Surrogate-model predictions

At the ML-estimated r²SCAN+rVV10 level, D8m V5Si3(101) on hexagonal Ti2AlC(0001) shows a work of separation of 4.33 J/m².
According to ML-estimated r²SCAN+rVV10, hexagonal Zn(10-10) on hexagonal Ni3N(10-11) has a work of separation of 3.85 J/m².
According to ML-estimated r²SCAN+rVV10, cubic TiN(100) on orthorhombic SrCaGe(100) (remark: this method failed a lab check: work of separation) has a work of separation of 0.65 J/m².
According to ML-estimated r²SCAN+rVV10, hexagonal Tc(10-10) on bcc Mo(100) has a work of separation of 5.05 J/m².
According to ML-estimated r²SCAN+rVV10, Cmcm SrSn(010) on I41/a SrAu2O4(110) (remark: this method failed a lab check: work of separation) has a work of separation of 3.7 J/m².
According to ML-estimated r²SCAN+rVV10, cubic V3Ge(100) on cubic Ir(111) has a work of separation of 5.34 J/m².
According to ML-estimated r²SCAN+rVV10, orthorhombic Mo2C(111) on fcc Co(111) has a work of separation of 3.77 J/m².
According to ML-estimated r²SCAN+rVV10, tetragonal Ba2HfS4(001) on cubic CaF2(110) has a work of separation of 0.47 J/m².
At the ML-estimated r²SCAN+rVV10 level, rhombohedral NiS(10-11) on hexagonal WN(10-10) shows a work of separation of 0.88 J/m².
At the ML-estimated r²SCAN+rVV10 level, I-42d CuPN2(110) on R-3m Sb2Te3(0001) shows a work of separation of 0.46 J/m².
According to ML-estimated r²SCAN+rVV10, Fm-3m ErAs(100) on I-4 Zr3Te(110) has a work of separation of 2.32 J/m².
At the ML-estimated r²SCAN+rVV10 level, rhombohedral RbSmO2(0001) on TiO2(100) (P42/mnm) shows a work of separation of 0.54 J/m².
According to ML-estimated r²SCAN+rVV10, hexagonal Zn(0001) on tetragonal TaP(103) has a work of separation of 1.38 J/m².
According to ML-estimated r²SCAN+rVV10, cubic ZrRh3(110) on TaN(10-11) (P-6m2) has a work of separation of 5.01 J/m².
According to ML-estimated r²SCAN+rVV10, Tl(0001) on CaMoO4(001) (scheelite structure) (remark: this method failed a lab check: a work of adhesion's change between two substrates) has a work of separation of 0.4 J/m².
At the ML-estimated r²SCAN+rVV10 level, orthorhombic Ir3Si4(100) on tetragonal SmSF(001) (remark: this method failed a lab check: work of separation) shows a work of separation of 1.27 J/m².
At the ML-estimated r²SCAN+rVV10 level, L12 Ni3Si(111) on AuCu3-type TmIn3(111) shows a work of separation of 2.79 J/m².
According to ML-estimated r²SCAN+rVV10, P6/mmm YCu5(10-10) on Pm-3m ThRh3(100) has a work of separation of 4.64 J/m².
According to ML-estimated r²SCAN+rVV10, Fd-3m LaRu2(110) on Im-3m K(110) has a work of separation of 0.87 J/m².
At the ML-estimated r²SCAN+rVV10 level, perovskite Ti3AlN(110) on TaN(10-10) (P-62m) shows a work of separation of 5.64 J/m².
According to ML-estimated r²SCAN+rVV10, In(101)/TaN-terminated tungsten carbide-structured TaN(10−11) (remark: this method has passed no lab check, and failed one on pairs that react) has a work of separation of 2.08 J/m².
According to ML-estimated r²SCAN+rVV10, orthorhombic KNbO3(100) on orthorhombic SrHfO3(101) has a work of separation of 1.12 J/m².
At the ML-estimated r²SCAN+rVV10 level, fcc Pt(100) on tetragonal MnIr(112) shows a work of separation of 4.82 J/m².
According to ML-estimated r²SCAN+rVV10, cubic LaPt2(111) on B2 PrMg(110) has a work of separation of 2.16 J/m².
According to ML-estimated r²SCAN+rVV10, cubic RbCaF3(100) on hexagonal SrAgP(0001) has a work of separation of 0.99 J/m².
At the ML-estimated r²SCAN+rVV10 level, hexagonal Hf(10-11) on fluorite-type PrH2(110) shows a work of separation of 2.01 J/m².
At the ML-estimated r²SCAN+rVV10 level, bcc K(111) on trigonal La2O3(0001) (remark: this method failed a lab check: work of separation) shows a work of separation of 0.33 J/m².
At the ML-estimated r²SCAN+rVV10 level, Pm-3m TmTl(111) on R-3c Al2O3(01-12) (remark: this method failed a lab check: work of separation) shows a work of separation of 1.68 J/m².
At the ML-estimated r²SCAN+rVV10 level, cubic MgAl2O4(110) on tetragonal Sr2ZnN2(001) shows a work of separation of 1.33 J/m².
At the ML-estimated r²SCAN+rVV10 level, Fm-3m Pt(111) on Fm-3m PbF2(110) (remark: this method failed a lab check: work of separation) shows a work of separation of 0.64 J/m².
At the ML-estimated r²SCAN+rVV10 level, NaCl-type NdSb(100) on bct Pa(110) shows a work of separation of 1.9 J/m².
At the ML-estimated r²SCAN+rVV10 level, tetragonal SnO2(100) on trigonal Tm2O2S(0001) shows a work of separation of 1.39 J/m².